Estimated by a model fitted to DFT

* monoclinic HfO2, Mg replacing a Hf atom paired with substitutional O on the Hf sublattice: ML-predicted HSE06 (remark: shallow levels aren't counted) energy of the -5/-6 transition above the valence band top 4.89 eV
* cubic CaF2, Be on Ca's site next to O on F's site: ML-predicted HSE06 (remark: shallow levels aren't counted) transition level above valence band (-1/-3) 9.3 eV